A fitted model's guesses for materials that may not exist (not first-principles results)

Within ML-r²SCAN, Ba₃MgGa₂ in P4/mmm is found to have an Im ε_inter at ħω = 1.25 eV of 20.3.